| Compound | Space group | Theory | Unscreened plasma energy of free electrons [eV] |
|---|---|---|---|
| La2Ag4AuSn3 | P-4m2, no. 115 | ML-DFT (r2SCAN) | 4.04 |
| NbMo2Al | P4122, no. 91 | ML-DFT (r2SCAN) | 2.39 |
| Mg3SiB4 | P-6m2, no. 187 | ML-DFT (r2SCAN) | 6.45 |
| TiPtAg | F-43m, no. 216 | ML-DFT (r2SCAN) | 3.63 |
| V3Fe3Sn4 | C2/m | ML-DFT (r2SCAN) | 2.36 |
| BaPt3Bi3 | P63/m, no. 176 | ML-r²SCAN+rVV10 | 2.94 |
| VCrGe | P-43m, no. 215 | ML-DFT (r2SCAN) | 2.56 |
| Rh2AlSi | Cmcm, no. 63 | ML-DFT (r2SCAN) | 4.90 |
| Sr3ZnGa3Sn2 | P-62m | ML-DFT (r2SCAN) | 3.62 |
| CaMgZn2Al2 | P-3m1, no. 164 | ML-DFT (r2SCAN) | 5.65 |
| LaScCu2Sn2 | Pmma, no. 51 | ML-DFT (r2SCAN) | 2.28 |
| CuSF | P-1, no. 2 | ML-DFT (r2SCAN) | 2.14 |